formula & symmetry & system & theory & ionization energy [eV] \\
\hline
Al3Ba4LiN6(111) & Im-3m & from the bulk band edges & ML-r²SCAN & 2.02 \\
Ni6YSc(BO3)6 & R-3 & (10-11) surface, from the bulk band edges & ML-HSE06 & 7.66 \\
Si2O3Cl2 & I-42d & (001) surface, from the bulk band edges & ML-r2SCAN+rVV10 & 8.59 \\
Ca(BrO3)2 & P-3 & (0001) surface, from the bulk band edges & ML-r2SCAN+U & 7.42 \\
Cu2Li4Te3(11-20) & P-3m1 & from the bulk band edges & ML-HSE06 & 4.46 \\
Cd9Sn2Hg3S14 & P63/mmc & (10-10) surface, from the bulk band edges & ML-HSE06 & 5.61 \\
Pb3O4 & P42/mbc & (100) surface, from the bulk band edges & ML-HSE06 & 5.55 \\
F6MgPdSr(001) & Pmm2 & from the bulk band edges & ML-r2SCAN+U & 7.30 \\
InRbTe3Zn(001) & Cmcm & from the bulk band edges & ML-HSE06 & 5.02 \\
AuLu3O6(1-10) & P-1 & from the bulk band edges & ML-HSE06 & 7.04 \\
In2Sb4SnZn(101) & I-42m & from the bulk band edges & ML-HSE06 & 4.69 \\
LaLuO3(01-12) & R-3c & from the bulk band edges & ML-r²SCAN & 4.41 \\